# Predictions of a model fitted to DFT for materials that may not exist (not calculations)

With ML-r²SCAN+U, we obtain for AgRhMo2O8 (space group P-3m1) a predicted bandgap energy of 2.16 eV. With ML-DFT (r2SCAN), we obtain for Sn and Ca on each other's sites in Ca2SnO4 (space group Cmce) (charge: 0) a total energy change on exchanging the positions of two nearby atoms of 2.44 eV. Calculations on Sn(100) on valentinite-structured Sb2O3(100) with ML-r²SCAN+rVV10 with HSE06 band edges yield a barrier height ΦBn of 1.25 eV. With an ML model of the study of adsorption in HSE06+D4 (starting from r²SCAN's structures), we obtain for SrCu2Sb2(103) surface (space group I4/mmm) an energy change on hydrogen adsorption using the HSE06 hybrid functional with Grimme's D4 dispersion of 0.17 eV. With ML-r²SCAN+rVV10, we obtain for GeSb2P2Se2O18 (space group P2_1/c) (remark: without LO-TO splitting) a maximum zone-center phonon frequency (no LO-TO splitting) of 1163 cm⁻¹. With ML-r²SCAN+rVV10, we obtain for Fd-3m LaRu2(100) on Fd-3m MgAl2O4(110), fit 2 (remark: this method failed a lab check) a separation work of 1.83 J/m². Calculations on ZrSe2S (space group P2_1/m) with ML-r²SCAN+rVV10 (remark: without LO-TO splitting) yield a maximum zone-center phonon frequency (no LO-TO splitting) of 393 cm⁻¹. With ML-DFT (r2SCAN), we obtain for ErHfZnSi2 (space group P4/mbm) a plasma frequency of 3.70 eV. Calculations on Cu2Ag(118) surface (space group P4_2/nmc) with ML-DFT (r2SCAN) yield a work function φ of 4.50 eV. With ML-DFT (r2SCAN), we obtain for Rb2In2Au2As4F16(FH)2 (space group P-1) an E_form of -2.10 eV/atom. Calculations on CdSe(0001) with a Ti3Au overlayer with ML-DFT (r2SCAN) yield an interface energy E_int of -0.20 J/m². Calculations on Rb2LiGa3F12 (space group R-3m) with ML-DFT (r2SCAN) yield an εs of 8.1. Calculations on a Ge-on-Sn substitution in MgHgSn2As4 (space group I-4) with ML-r²SCAN+rVV10 with HSE06 band edges (remark: further charges may be stable) yield a (1−/0) CTL above the VBM of 0.94 eV. Calculations on Ga2AsSb(001) with an AuAl2 overlayer with ML-DFT (r2SCAN) yield an interface energy E_int of 0.77 J/m². Calculations on AuSi15B8Ni8 (space group C2) with ML-DFT (r2SCAN) yield an E_form of -0.12 eV/atom. With ML-DFT (r2SCAN), we obtain for Pb2HfTiO6(103) surface (space group I4mm) (from the bulk band edges) an ionization potential (IP) of 5.48 eV. Calculations on MgCdAg4O2F4 (space group P1) with ML-hybrid DFT (HSE06) yield a predicted bandgap energy of 1.47 eV. With ML-r²SCAN+rVV10 with HSE06 band edges, we obtain for Pm-3m RuAl(100) on P-43m Cu3VS4(110) (remark: this method failed a lab check) a barrier height ΦBn of 0.66 eV. Calculations on amorphous Hf0.59Zr0.23Ge0.18O2 with ML-DFT (r2SCAN) (remark: a learned potential made the glass) yield a static k value of 17.7. With ML-r²SCAN and r²SCAN+rVV10, we obtain for SrIBr (space group P4/nmm) an εs of 8.0. Calculations on Cd3SrO4 (space group P3121) with ML-DFT (r2SCAN) (remark: without LO-TO splitting) yield a maximum zone-center phonon frequency (no LO-TO splitting) of 555 cm⁻¹. With ML-r²SCAN+rVV10, we obtain for amorphous Ge0.95Si0.05Ox (remark: a learned potential made the glass) a formation energy E_f of -1.77 eV/atom. Calculations on YMgSi (space group Pnma) with ML-DFT (r2SCAN) yield a plasma frequency of 2.83 eV. Calculations on Cs4Ta5W10N20(100) surface (space group Amm2) with ML-r²SCAN+rVV10 yield a work function φ of 1.76 eV.